Surrogate-model predictions

rutile IrO$_2$ (110)/L12 ScRh$_3$ (100) interface | estimated r²SCAN+rVV10 | work of separation: 3.79 J/m²
Fd-3m LuRh2(100) on Im-3m K(110) | estimated r²SCAN+rVV10 | work of separation: 1.24 J/m²
Im-3m V(110) on Fm-3m ZrB12(110) | estimated r²SCAN+rVV10 | work of separation: 5.93 J/m²
rock-salt TbTe (100)/hexagonal HfB$_2$ (11-20) interface | estimated r²SCAN+rVV10 | work of separation: 1.87 J/m²
tetragonal MoO$_2$ (001)/cubic CsPbCl$_3$ (100) interface | estimated r²SCAN+rVV10 (remark: this method failed a lab check: work of separation) | work of separation: 0.96 J/m²
cubic LaSn$_3$ (100)/D022 NbGa$_3$ (101) interface | estimated r²SCAN+rVV10 | work of separation: 2.19 J/m²
hexagonal Ta$_2$GaC (0001)/cubic ZrRu (100) interface | estimated r²SCAN+rVV10 | work of separation: 5.38 J/m²
cubic AcH$_2$ (110)/hexagonal Sr (0001) interface | estimated r²SCAN+rVV10 | work of separation: 0.87 J/m²
hexagonal Be (10-11)/tetragonal BPO$_4$ (100) interface | estimated r²SCAN+rVV10 (remark: this method failed a lab check: work of separation) | work of separation: 0.45 J/m²
Fm-3m LaBi(100) on Pm-3m BaSnO3(100) | estimated r²SCAN+rVV10 (remark: this method failed a lab check: work of separation) | work of separation: 1.47 J/m²
Na(110) on MoB(110) (α-MoB structure) | estimated r²SCAN+rVV10 (remark: this method has passed no lab check, and failed one on pairs that react) | work of separation: 1.53 J/m²
Fm-3m Ni(100) on R-3m RbYS2(0001) | estimated r²SCAN+rVV10 (remark: this method failed a lab check: work of separation) | work of separation: 0.34 J/m²
cubic ScAl$_3$ (110)/trigonal Co$_2$AlSi$_2$ (01-11) interface | estimated r²SCAN+rVV10 | work of separation: 2.89 J/m²
cubic ZrIr$_3$ (110)/columbite MgNb$_2$O$_6$ (100) interface | estimated r²SCAN+rVV10 (remark: this method failed a lab check: work of separation) | work of separation: 1.86 J/m²
cubic CoAl (110)/bcc Mo (110) interface | estimated r²SCAN+rVV10 | work of separation: 4.94 J/m²
P-4m2 CdZnTe2(100) [zincblende (110)] on Pm-3m KHgF3(100) | estimated r²SCAN+rVV10 | work of separation: 1.1 J/m²